These calculated values have been blurred a little, so none is exact

When Mg on Si's site next to P on Si's site in alpha-quartz SiO2 (P3221) is calculated with approximate DFT-HSE06, the binding energy (positive if they attract) (Mg_Si(-2) + P_Si(+1) → Mg_Si–P_Si(-1)) is 2.81 eV.
We ran approximate DFT-HSE06 on the Ti_Hf–Va_Si pair in hafnium silicate (I4₁/amd) (remark: the host may rearrange around Ti_Hf–v_Si(+1); a lower state of Ti_Hf–v_Si(+1) may be missing; Ti_Hf–v_Si can rearrange into a lower defect) and found that its transition level above valence band (+1/-1) is 2.23 eV.
We ran approximate DFT-HSE06 on the Ga_In–N_O pair in bixbyite indium oxide (Ia-3) and found that its transition level above valence band (0/-1) is 2.68 eV.
We ran approximate DFT-HSE06 on the Ta_Hf–Va_Hf pair in ordered Hf₀.₅Zr₀.₅O₂ (Pc) (ordered mixed crystal) (remark: the host may rearrange around Ta_Hf–v_Hf(0); the host may rearrange around v_Hf(-1); v_Hf can rearrange into a lower defect) and found that its binding energy (positive if they attract) (Ta_Hf(+1) + v_Hf(-1) → Ta_Hf–v_Hf(0)) is 0.06 eV.
When the Nᵢ–Nᵢ pair in alpha-gallium nitride is calculated with approximate DFT-HSE06, the binding energy (positive if they attract) (N_i(0) + N_i(0) → N_i–N_i(0)) is 1.65 eV.
When a vacancy of Hf next to interstitial Li in monoclinic HfO2 (P21/c) is calculated with approximate DFT-HSE06 (remark: the atom fills the vacancy; v_Hf(-4) may not be converged; some electrons of Li_i(-1) may be the host's own), the binding energy (positive if they attract) (Fermi level at the conduction band's bottom) is 3.26 eV.
We ran approximate DFT-HSE06 on Ga on Al's site next to Hf on Al's site in alpha-Al2O3 (R-3c) (remark: some electrons of Ga_Al–Hf_Al(-3) may be the host's own; some electrons of Ga_Al(-2) may be the host's own; some electrons of Hf_Al(-2) may be the host's own) and found that its binding energy (positive if they attract) (Fermi level at the conduction band's bottom) is 0.45 eV.
When the Hf_Zr–Va_O pair in monoclinic zirconia is calculated with approximate DFT-HSE06, the binding energy (positive if they attract) (Hf_Zr(0) + v_O(+1) → Hf_Zr–v_O(+1)) is -0.13 eV.
We ran approximate DFT-HSE06 on Zr on Al's site next to interstitial N in wurtzite AlN (P63mc) and found that its transition level above valence band (+2/+1) is 0.91 eV.
We ran approximate DFT-HSE06 on W on In's site next to a vacancy of In in InGaZnO4 (P2/m) (an ordered alloy) and found that its transition level above valence band (+1/0) is 1.11 eV.
We ran approximate DFT-HSE06 on the S_Ge–Si_Ge pair in diamond-cubic germanium (remark: at or just beyond a band edge in HSE06) and found that its transition level above valence band (0/-1) is 0.46 eV.
We ran approximate DFT-r2SCAN on B migration by the interstitial mechanism in YOF (R-3m) (rhombohedral, charge -1) (remark: At the lowest form the closed shell isn't the lowest electronic state) and found that its migration barrier (within the (0 0 1) plane) is 1.28 eV.